{"compound": "HfThC2", "space_group": "Cmc21", "system": "neutral C vacancy, C-rich", "method": "ML-r²SCAN", "formation energy E_f [eV]": 0.78}
{"compound": "Co2Sc2O3Se2", "space_group": "C2/m", "system": "neutral O vacancy, O-rich", "method": "ML-r2SCAN+U", "formation energy E_f [eV]": 5.41}